compound  symmetry  case  method  result
K2SnSb  Pbcm  (010) surface  an ML model of the study of adsorption in HSE06+D4 (starting from r²SCAN+rVV10's structures)  energy of adsorption of CO from the D4-corrected HSE06 hybrid functional -0.24 eV
Cu2AgGe  P63/mmc  (10-13) surface  an ML model of the study of adsorption in HSE06+D4 (starting from r²SCAN's structures)  energy of adsorption of CO from the D4-corrected HSE06 hybrid functional -0.69 eV
Ac5Si3  P63/mcm  (10-13) surface  ML-BEEF-vdW, on RPBE's structures  ΔE$_{ads}$ of N* (DFT, BEEF-vdW) -2.13 eV
(301)-oriented tetragonal Pd2 Si2 Tm1 surface  I4/mmm  -  ML-DFT-r2SCAN  meta-GGA (r2SCAN) adsorption energy for *O -1.88 eV
(110)-oriented tetragonal Fe2 Ge2 La1 surface  I4/mmm  -  ML-RPBE  energy of adsorption of OOH (GGA-RPBE) 2.38 eV
(130)-oriented orthorhombic Au1 Pd1 Y1 surface  Cmcm  -  ML-DFT-r2SCAN  meta-GGA (r2SCAN) adsorption energy for *O -1.09 eV
(121)-oriented tetragonal Mn1 Zn4 surface  I4/m  -  ML-RPBE  energy of adsorption of OH (GGA-RPBE) 0.06 eV
(0001)-oriented hexagonal Co3 Si1 surface  P6$_3$/mmc  -  ML-RPBE  ΔE_H (RPBE) -0.53 eV